Surrogate-model predictions

an I4/mmm La2O2Te(103)/P63/mmc BaAgP(0001) junction was studied in ML-r2SCAN+rVV10, where its work of separation equals 0.5 J/m².